Estimated by a model fitted to DFT

compound, theory, remark, interfacial work of separation [J/m^2]
orthorhombic Cu₃Al(001)/trigonal GaPO₄(0001) stack, surrogate r²SCAN+rVV10, this method failed a lab check: work of separation, 1.9